{"compound": "C18H26", "space_group": "#2", "system": "(0 1 1) slab", "method": "an ML model of the study of adsorption in HSE06 (starting from r2SCAN+rVV10's structures)", "adsorption energy of CO by HSE06 [eV]": 0.00}
{"compound": "AlCu4Zr", "space_group": "#216", "system": "(1 1 1) slab", "method": "ML-r²SCAN", "adsorption energy of H by r2SCAN [eV]": -0.63}
{"compound": "KPb2C2O6F", "space_group": "#194", "system": "(0001) slab", "method": "an ML model of the study of adsorption in HSE06+D4 (starting from r2SCAN+rVV10's structures)", "adsorption energy of H2O by HSE06+D4 [eV]": -0.59}
{"compound": "Ti3CN2", "space_group": "#15", "system": "(2 0 1) slab", "method": "an ML model of the study of adsorption in HSE06+D4 (starting from r2SCAN's structures)", "adsorption energy of H by HSE06+D4 [eV]": -0.02}